# Learned estimates of DFT results for possibly hypothetical materials (not calculations)

Q: What does ML-r2SCAN+rVV10 with HSE06 band edges give for R-3m SrCN2(01-12) on Fm-3m AgCl(110)?
A: The valence band lineup (SrCN2 measured from AgCl) is 0.07 eV.

Q: What does ML-r2SCAN+rVV10 with HSE06 band edges give for the LiBr(100)/Y2MoO6(100) interface?
A: The valence band lineup (LiBr measured from Y2MoO6) is 0.09 eV.